## Ni3Si on CdZnTe2(001)
ML-r²SCAN results
energy per unit interface area: 1.36 J/m2

## GeSbTeS glass (atomic ratio Ge:Sb:Te:S = 43:8:6:43)
ML-r2SCAN with HSE06's shift results
remark: a learned potential made the glass; this method failed a lab check
predicted Tauc band gap: 0.80 eV

## barium triselenide (BaSe3) (space group No. 63)
ML-r2SCAN+rVV10, from the Fermi surface results
average unscreened plasma frequency: 3.80 eV

## ordered Mg0.75Zn0.25Te(110) surface (space group No. 121), from the bulk band edges
ML-r2SCAN+rVV10 results
ionization potential: 5.98 eV

## CaTmS2 (space group No. 227)
ML-r²SCAN results
remark: 4f levels left out
predicted band gap: 0.00 eV

## LaZn4/AlN(0001) contact
ML-r2SCAN with HSE06 band edges results
remark: this method failed a lab check
n-SBH: 2.21 eV

## IrSi on AlGaN2(0001)
ML-r²SCAN results
energy per unit interface area: 1.52 J/m2

## PrHg(111) on Cu2ZnGeS4(110)
ML-r2SCAN+rVV10 results
remark: this method failed a lab check
interface separation energy: 2.24 J/m2